Surrogate-model predictions

- Pt (111) coating on S-terminated Ti2SC (0001): ML-estimated r²SCAN+rVV10 (remark: this method has passed no lab check, and failed one on pairs that react) work of separation 1.9 J/m²
- body-centered cubic Li (111)/hexagonal Al5C3N (0001) junction: ML-estimated r²SCAN+rVV10 (remark: this method failed a lab check: work of separation) work of separation 0.9 J/m²